Surrogate-model predictions for real and hypothetical materials (not simulated directly).

melt-quenched amorphous Sn$_{7}$P$_{17}$S$_{76}$ (at.%) was studied in ML-r2SCAN+rVV10 (remark: a learned potential made the glass), where its formation energy equals -0.15 eV atom⁻¹.

melt-quenched amorphous Y$_{29}$Co$_{12}$Ge$_{59}$ (at.%) was studied in ML-DFT-r2SCAN (remark: a learned potential made the glass), where its formation energy equals -0.40 eV atom⁻¹.

Within ML-DFT-r2SCAN, melt-quenched amorphous Zr$_{60}$Si$_{21}$P$_{19}$ (at.%) (remark: a learned potential made the glass) is found to have a formation energy of -0.86 eV atom⁻¹.

Within ML-r2SCAN+rVV10, melt-quenched amorphous (TeO$_{2}$)$_{0.9}$(SiO$_{2}$)$_{0.1}$ (remark: a learned potential made the glass) is found to have a formation energy of -1.26 eV atom⁻¹.

melt-quenched amorphous (MgO)$_{0.974}$(In$_{2}$O$_{3}$)$_{0.026}$ was studied in ML-r2SCAN+rVV10 (remark: a learned potential made the glass), where its formation energy equals -2.72 eV atom⁻¹.

melt-quenched amorphous Si$_{0.6}$La$_{0.4}$O$_{0.371}$N$_{0.953}$ was studied in ML-r2SCAN+rVV10 (remark: a learned potential made the glass), where its formation energy equals -1.93 eV atom⁻¹.

amorphous Hf68Al32 oxide was studied in ML-r2SCAN+rVV10 (remark: a learned potential made the glass), where its formation energy equals -3.59 eV atom⁻¹.

Within ML-r2SCAN+rVV10, melt-quenched amorphous (SnO$_{2}$)$_{0.643}$(SiO$_{2}$)$_{0.173}$(WO$_{3}$)$_{0.163}$(Ga$_{2}$O$_{3}$)$_{0.02}$ (remark: a learned potential made the glass) is found to have a formation energy of -1.99 eV atom⁻¹.

Within ML-r2SCAN+rVV10, melt-quenched amorphous LaO$_{0.409}$N$_{0.727}$ (remark: a learned potential made the glass) is found to have a formation energy of -2.15 eV atom⁻¹.

melt-quenched amorphous (B$_{2}$O$_{3}$)$_{0.61}$(P$_{2}$O$_{5}$)$_{0.22}$(La$_{2}$O$_{3}$)$_{0.17}$ was studied in ML-r2SCAN+rVV10 (remark: a learned potential made the glass), where its formation energy equals -2.75 eV atom⁻¹.

Within ML-r2SCAN+rVV10, a-Y$_{91}$C$_{9}$ (at.%, ρ = 2.257 g/cm³) (remark: a learned potential made the glass) is found to have a formation energy of 0.05 eV atom⁻¹.

Within ML-r2SCAN+rVV10, melt-quenched amorphous B$_{0.57}$Te$_{0.24}$Si$_{0.19}$O$_{1.312}$N$_{0.269}$ (remark: a learned potential made the glass) is found to have a formation energy of -2.00 eV atom⁻¹.

melt-quenched amorphous (Al$_{2}$O$_{3}$)$_{0.626}$(SiO$_{2}$)$_{0.211}$(MgO)$_{0.163}$ was studied in ML-r2SCAN+rVV10 (remark: a learned potential made the glass), where its formation energy equals -3.16 eV atom⁻¹.

melt-quenched amorphous Zr$_{0.66}$Hf$_{0.34}$O$_{1.556}$N$_{0.296}$ was studied in ML-r2SCAN+rVV10 (remark: a learned potential made the glass), where its formation energy equals -3.34 eV atom⁻¹.

Within ML-r2SCAN+rVV10, melt-quenched amorphous (B$_{2}$O$_{3}$)$_{0.783}$(Y$_{2}$O$_{3}$)$_{0.104}$(SiO$_{2}$)$_{0.113}$ (remark: a learned potential made the glass) is found to have a formation energy of -2.73 eV atom⁻¹.

Within ML-r2SCAN+rVV10, melt-quenched amorphous (ZnO)$_{0.895}$(P$_{2}$O$_{5}$)$_{0.105}$ (remark: a learned potential made the glass) is found to have a formation energy of -1.88 eV atom⁻¹.

Within ML-r2SCAN+rVV10, melt-quenched amorphous (HfO$_{2}$)$_{0.54}$(TiO$_{2}$)$_{0.34}$(ZrO$_{2}$)$_{0.12}$ (remark: a learned potential made the glass) is found to have a formation energy of -3.59 eV atom⁻¹.

Within ML-r2SCAN+rVV10, amorphous Al63Mo37 oxynitride with 72% N (remark: a learned potential made the glass) is found to have a formation energy of -1.57 eV atom⁻¹.

amorphous C50Si30H16N4 at 2.309 g/cm³ was studied in ML-r2SCAN+rVV10 (remark: a learned potential made the glass), where its formation energy equals 0.22 eV atom⁻¹.

Within ML-r2SCAN+rVV10, melt-quenched amorphous Ge$_{4}$Si$_{41}$Sb$_{10}$Te$_{45}$ (at.%) (remark: a learned potential made the glass) is found to have a formation energy of 0.07 eV atom⁻¹.

Within ML-DFT-r2SCAN, amorphous Fe70B18Co12 (remark: a learned potential made the glass) is found to have a formation energy of 0.03 eV atom⁻¹.

Within ML-r2SCAN+rVV10, non-crystalline Si₀.₅₅Ge₀.₃₄Ta₀.₁₁Ox (remark: a learned potential made the glass) is found to have a formation energy of -2.55 eV atom⁻¹.

Within ML-r2SCAN+rVV10, amorphous Al34S44Te15Se7 (remark: a learned potential made the glass) is found to have a formation energy of -0.86 eV atom⁻¹.

melt-quenched amorphous (B$_{2}$O$_{3}$)$_{0.95}$(La$_{2}$O$_{3}$)$_{0.05}$ was studied in ML-r2SCAN+rVV10 (remark: a learned potential made the glass), where its formation energy equals -2.64 eV atom⁻¹.